README: all listed values are machine-learned estimates of what the stated method would give and should not be cited as calculations or measurements. Some random noise has been added.

ML-r2SCAN best-site segregation energy (interface minus semiconductor interior) for one Sn atom in place of a host Si atom at the junction of Mo3Ge and Si(111) (remark: an idealized interface): -0.2 eV.
For tetragonal SrTiO3 with Au on the Ti sublattice sitting right next to a vacant Sr site, the ML-HSE06 association energy (energy released on pairing, with all species neutral) is about -0.56 eV.
For the interface segregation energy (lowest-energy interface site minus semiconductor bulk site) for one Sn atom in place of a host Si atom at the interface that Si(111) forms with LaGe (remark: an idealized interface), the ML-r2SCAN value is about -0.57 eV.
Within ML-HSE06, the pair dissociation energy (energy needed to split the neutral pair into isolated neutral defects) for a pair of adjacent defects in Sc2O3 comprising the Hf_Sc substitutional defect and an extra B atom between lattice sites comes to 0.1 eV.
With the ML-HSE06 functional, the binding energy (separated minus paired, all defects neutral) for one Cd atom in place of a host Si atom as a nearest neighbour of interstitial O in silicon works out to 0.82 eV.
For reference, the ML-r2SCAN relaxed separation work for RuAl(110) on rhombohedral perovskite-type LaAlO3(10-14) with 1.2e15 C atoms per square centimetre between them (remark: not checked against measurements) is about 0.60 J/m².
The entry for the Si monovacancy and one Br atom in place of a host N atom side by side in β-Si3N4 (remark: all defects neutral) records the ML-HSE06 defect-defect binding energy as 8.7 eV.
What does ML-HSE06 give for the binding energy of the Zn interstitial next to the Cd_Al substitutional defect in LaAlO3 (remark: all defects neutral)? 4.5 eV.
This section concerns Re occupying one Ge site as a nearest neighbour of Ta on the Si sublattice in SiGe (F-43m), whose pairing energy (isolated neutral defects minus neutral pair, positive if bound) in ML-HSE06 is 2.36 eV.
Within the ML-HSE06 approximation, the interstitial trapping energy (energy before capture minus energy after, neutral charge states throughout) for the defect in silicon made by adding the F_i defect to the dopant-decorated vacancy Te2V takes the value 2.35 eV.
Note that the ML-r2SCAN dopant segregation energy (best interface site relative to the semiconductor interior, negative if the interface is preferred) for F at an interstitial site at an interface site in the ScSi/Si(111) stack (remark: an idealized interface) is -2.35 eV.
For the binding energy (neutral pair relative to its separate neutral parts, positive if bound) of an extra Co atom between lattice sites and a single Zr atom replacing Si on neighbouring sites in silicon, ML-HSE06 yields 1.39 eV.
In ML-HSE06, the interstitial-to-cluster binding energy associated with the vacancy-centred Al2V cluster in Si with an interstitial Na atom attached (remark: all defects neutral) is about 1.9 eV.
Using ML-r2SCAN, we find that the interface segregation energy (referenced to the dopant inside the semiconductor, negative if the best interface site attracts it) for the Cr/Si(001) heterointerface hosting an interstitial Au atom (remark: an idealized interface) is about -2.5 eV.
